BiIn(AsO4)2 (I-4m2, No. 119) / ML-r2SCAN meta-GGA / volume 13 Å³/atom
CaGeSi (R-3m, No. 166) / ML-r2SCAN meta-GGA / interband ε2 (3 eV) 20
MnSn2TiO8 (P4/mbm, No. 127) / ML-r²SCAN+U shifted to the HSE06 gap / refractive index at 589 nm (along c) 2.4
La3WO6(BO3) (P63, No. 173) / ML-r2SCAN meta-GGA / distance to the next conduction band 0.0 eV
Mg4(C2O4)(PO4)2 (P21/c, No. 14) / ML-r2SCAN meta-GGA / distance to the next conduction band 0.0 eV
KTl2Mn3Cl9 (P-1, No. 2) / ML-r²SCAN+U+rVV10 shifted to the HSE06 gap / Abbe number 31
Hf3P4 (P-3m1) / ML-r²SCAN+rVV10 / states at Fermi level 0.19 per eV per atom
Cr2SnSe5 (C2, No. 5) / ML-r²SCAN+rVV10 / bulk over shear modulus 1.7